Machine-learning estimates, not calculations

With estimated r2SCAN, we obtain for the 0 state of the interstitial Hf atom in Si2N2O [Cmc21] (orthorhombic) a migration enthalpy of 1.13 eV. With estimated HSE06, we obtain for chlorine on the carbon site beside a chlorine atom occupying a carbon site in 4H-SiC [P63mc] (remark: shallow levels aren't counted) a +2/+1 level, VBM-referenced of 2.24 eV. With ML-HSE06, we obtain for an iron interstitial beside a Bi_Si substitution in diamond cubic Si [Fd-3m] an association energy for Bi_Si(+1) + Fe_i(+1) → Bi_Si–Fe_i(+2) of -0.37 eV. With ML-estimated HSE06, we obtain for Mg on the W sublattice immediately neighbouring a single As atom replacing S in bulk 2H-WS2 a binding energy with pair and constituents neutral of 0.99 eV. With estimated HSE06, we obtain for a complex of Pd replacing a Si atom and a vacant Ge site in zinc-blende SiGe (an ordered alloy) (remark: shallow levels aren't counted) a thermodynamic -1/-2 level above the valence band of 0.77 eV. Calculations on Ga_Ni–V_Ni pair in NiSi [Pnma] (orthorhombic) with estimated r2SCAN yield a migration barrier of 2.38 eV. Calculations on a nearest-neighbor pair of substitutional Zn on the Ga sublattice and substitutional Re on the Ga sublattice in wurtzite GaN with surrogate HSE06 (remark: shallow levels aren't counted) yield a +2/+1 thermodynamic level (from VBM) of 1.1 eV. Calculations on the W_Sc-Cr_i complex in bixbyite Sc2O3 with surrogate HSE06 (remark: shallow levels aren't counted) yield a thermodynamic 0/-1 level above the valence band of 4.84 eV.